These calculated values have been blurred a little, so none is exact

At the approximate r2SCAN level, diffusion of interstitial silicon in zinc-blende boron nitride (space group No. 216) (net charge 0) (remark: At the highest saddle the closed shell isn't the lowest electronic state) shows a migration barrier (in all three dimensions) of 5.94 eV. According to approximate HSE06, Co migration by the interstitial mechanism in Sc2O3 (space group Ia-3) (bixbyite, charge +3) (remark: r2SCAN's barrier changed by -0.30 eV from the smaller supercell to the larger, so it may not be converged in the cell's size; At the highest saddle the closed shell isn't the lowest electronic state; If the spin changes on the way, to 2 unpaired electrons, the barrier in r2SCAN in the smaller cell could be as low as 2.16 eV; If the spin changes on the way, to 4 unpaired electrons, the barrier in r2SCAN could be as low as 2.07 eV; If the spin changes on the way, to 4 unpaired electrons, the barrier in HSE06 could be as low as 1.94 eV) has a migration barrier (in all three dimensions) of 2.81 eV. At the approximate HSE06 level, Te migration by the vacancy mechanism in GaAs (space group F-43m) (zinc-blende, on As's site, paired with a vacancy of As, charge +2) (remark: The guest and the vacancy have formal charges of one sign, so they may repel, and be kept together only by the definition; The lowest form's or the saddle's largest moves, in the smaller cell and then in HSE06, add up to over 0.8 Å, so HSE06's value is less sure) shows a migration barrier (in all three dimensions) of 2.41 eV. According to approximate HSE06, diffusion of interstitial argon in rhombohedral lanthanum aluminate (space group No. 167) (net charge 0) has a migration barrier (in all three dimensions) of 0.6 eV. According to approximate r2SCAN, vanadium migration by the vacancy mechanism in Ti (space group P63/mmc) (hcp, on Ti's site, paired with a vacancy of Ti) (remark: The search reached its limit of time before it had tried every likely hop, so a lower path is likelier than usual) has a migration barrier (in all three dimensions) of 0.43 eV. At the approximate r2SCAN level, diffusion of interstitial antimony in garnet YAG (space group No. 230) (net charge +5) (remark: In r2SCAN a form with the displaced host atom further from the guest, or the host further rearranged, lies up to 0.6 eV below the lowest compact form) shows a migration barrier (in all three dimensions) of 2.71 eV. At the approximate r2SCAN level, diffusion of niobium-site manganese via niobium vacancies in bcc niobium (space group No. 229) shows a migration barrier (in all three dimensions) of 0.5 eV. At the approximate r2SCAN level, diffusion of interstitial hafnium in anatase titanium dioxide (space group No. 141) (net charge +4) shows a migration barrier (in all three dimensions) of 1.95 eV. At the approximate HSE06 level, diffusion of carbon-site indium via carbon vacancies in diamond-cubic carbon (space group No. 227) (doubly negative, unpaired electrons: 1) (remark: r2SCAN's barrier changed by -0.86 eV from the smaller supercell to the larger, so it may not be converged in the cell's size) shows a migration barrier (in all three dimensions) of 10.21 eV.